Machine-learning estimates, not calculations

{"compound": "hexagonal YB₂ (101̄1)/orthorhombic ScAlN₂ (010) [wurtzite (10-10)]", "method": "ML-r2SCAN+rVV10", "remark": "this method failed a lab check: work of separation", "work of separation [J/m²]": 3.01}
{"compound": "tetragonal ScVO₄ (101)/half-Heusler YPtSb (110)", "method": "ML-r2SCAN+rVV10", "work of separation [J/m²]": 1.37}
{"compound": "trigonal Pr₂O₂Se (0001)/rock-salt MgO (100)", "method": "ML-r2SCAN+rVV10", "work of separation [J/m²]": 0.73}
{"compound": "Pbca HfO2(010) on P42/mnm Bi2MgO6(101)", "method": "ML-r2SCAN+rVV10", "work of separation [J/m²]": 2.83}
{"compound": "Pm-3m TiRu(100) on P63/mmc AuSn(10-10)", "method": "ML-r2SCAN+rVV10", "work of separation [J/m²]": 3.06}
{"compound": "fcc Co (100)/tetragonal Zr₃Te (100)", "method": "ML-r2SCAN+rVV10", "work of separation [J/m²]": 3.35}
{"compound": "tetragonal Zr₂Ni (110)/cubic K₂Pt (111)", "method": "ML-r2SCAN+rVV10", "remark": "this method failed a lab check: work of separation", "work of separation [J/m²]": 2.03}
{"compound": "B2 TiRe (110)/cubic FeRh (110)", "method": "ML-r2SCAN+rVV10", "work of separation [J/m²]": 5.71}
{"compound": "fcc Pt (110)/trigonal TiS₂ (0001)", "method": "ML-r2SCAN+rVV10", "remark": "this method failed a lab check: work of separation", "work of separation [J/m²]": 1.72}
{"compound": "cubic NiAl (110)/orthorhombic Ag₂O₃ (110)", "method": "ML-r2SCAN+rVV10", "remark": "this method failed a lab check: work of separation", "work of separation [J/m²]": 5.94}
{"compound": "cubic HfRu (111)/rhombohedral PtTe (0001)", "method": "ML-r2SCAN+rVV10", "work of separation [J/m²]": 2.37}
{"compound": "orthorhombic PtGe (011)/InSe (0001) [P6̄m2]", "method": "ML-r2SCAN+rVV10", "remark": "this method failed a lab check: work of separation", "work of separation [J/m²]": 0.35}
{"compound": "orthorhombic AuSn₄ (001)/α-Al (100)", "method": "ML-r2SCAN+rVV10", "work of separation [J/m²]": 1.16}
{"compound": "cubic ScPt₃ (100)/D022 NbGa₃ (001)", "method": "ML-r2SCAN+rVV10", "work of separation [J/m²]": 5.05}
{"compound": "cubic HoTl (100)/α-Ta (100)", "method": "ML-r2SCAN+rVV10", "work of separation [J/m²]": 3.26}
{"compound": "1:2 ordered perovskite Ba₃MgNb₂O₉ (112̄0)/orthorhombic Al₂TiO₅ (010)", "method": "ML-r2SCAN+rVV10", "work of separation [J/m²]": 1.85}